A fitted model's guesses for real and hypothetical materials (not calculations).

crystal & space group & case & method & remark & result \\
\hline
Li$_3$NiSn$_2$Pd$_6$ & Fm-3m, no. 225 & - & ML-r²SCAN & - & ω$_p$ 4.7 eV \\
lanthanum vanadate(001) & I4$_1$/a, no. 88 & from the bulk band edges & ML-r²SCAN & - & ionization potential 7.3 eV \\
GaSi$_2$As & Pmn2$_1$, no. 31 & As–Si exchange defect, charge: 0 & ML-r2SCAN+rVV10 & - & energy required to interchange two atoms on nearby lattice sites 0.4 eV \\
Cu$_3$Au (111) in contact with zircon-structured zirconium silicate (100) & - & - & ML-r2SCAN+rVV10 & this method failed a lab check & ideal work of separation 0.8 J m⁻² \\
Mg$_{10}$MnTe$_3$Se$_8$ & P1, no. 1 & - & ML-HSEsol & - & total (electronic + ionic) dielectric constant 7 \\
cadmium (0001) in contact with rock salt-structured potassium bromide (110) & - & - & ML-r2SCAN+rVV10 with HSE06 band edges & - & electron injection barrier 2.3 eV \\
cadmium (0001) in contact with rock salt-structured calcium oxide (001) & - & - & ML-r2SCAN+rVV10 & this method failed a lab check & ideal work of separation 0.6 J m⁻² \\
In$_{0.1875}$Al$_{0.5}$Ga$_{0.3125}$N/In$_x$Al$_{1-x}$N (x = 0.25) heterojunction grown on AlN(10−10) & - & - & ML-HSE06 with spin–orbit coupling & this method failed a lab check & conduction band offset (second layer relative to the first layer) 0.0 eV \\
Na$_2$PbP$_2$O$_7$ & P-1, no. 2 & - & ML-HSE06 & - & estimated band gap 5.8 eV \\
Pd$_9$Ge$_2$Al & P4/mmm, no. 123 & - & ML-r²SCAN & - & ω$_p$ 3.1 eV \\
GeSi$_3$ & P-4m2, no. 115 & Sb on the Ge site (Sb$_{\mathrm{Ge}}$) & ML-r2SCAN with HSE06 band edges & further charges may be stable & (+/0) level relative to the valence band maximum 0.9 eV \\
strontium titanate/K$_x$Na$_{1-x}$SbO$_3$ (x = 0.5) heterojunction grown on PrScO$_3$(001) & - & - & an ML model of a dielectric-dependent hybrid with spin–orbit coupling & this method failed a lab check & conduction band offset (second layer relative to the first layer) -2.0 eV \\
Pt$_4$Ga(111) & P4/nmm, no. 129 & - & ML-r2SCAN+rVV10 & - & work function 5.2 eV \\
Ca$_2$Lu$_4$Hf$_8$Te$_{25}$Se & C2/m, no. 12 & - & ML-r2SCAN+rVV10 & - & shear modulus G 15 GPa \\
Si$_2$SeSF$_{16}$ & P-1, no. 2 & - & ML-r2SCAN+rVV10 & - & shear modulus G 7 GPa \\
TlCaSbS$_3$ & P2$_1$/c, no. 14 & - & ML-r2SCAN+rVV10 & - & effective mass (holes) 0.9 m_0 \\
Y$_2$SeTe$_2$ & Immm, no. 71 & Mg on the Y site (Mg$_{\mathrm{Y}}$), Δμ at the growth limit of lowest defect ΔH$_f$ & ML-r2SCAN with HSE06 band edges & further charges may be stable & formation energy (E$_F$ = E$_g$/2) 0.6 eV \\
YAg$_4$Mn$_6$(20-21) & P-6m2, no. 187 & - & ML-RPBE & - & *CO adsorption energy ΔE from RPBE -1.3 eV \\
NaBaInTeO$_6$(0001) & P-6c2, no. 188 & from the bulk band edges & ML-HSE06 & - & ionization potential 5.6 eV \\
silicon carbide (110) [F-43m]/cubic aluminum arsenide (100) interface & - & - & ML-r2SCAN+rVV10 with HSE06 band edges & - & valence band offset (film relative to the substrate) -0.6 eV \\
cubic iridium (110) contact on cubic bismuth orthosilicate (100) & - & - & ML-r2SCAN+rVV10 with HSE06 band edges & this method failed a lab check & electron injection barrier 2.6 eV \\
AgNiCoF$_6$ & C2/c, no. 15 & - & ML-r2SCAN+U & - & bulk elastic modulus 58 GPa \\
La$_2$Sn$_4$O$_{11}$ & C222$_1$, no. 20 & - & ML-r²SCAN & - & total (electronic + ionic) dielectric constant 14 \\
amorphous Ag58Te21P12B9 oxide & - & - & ML-r²SCAN & a learned potential made the glass & ε(0) 15 \\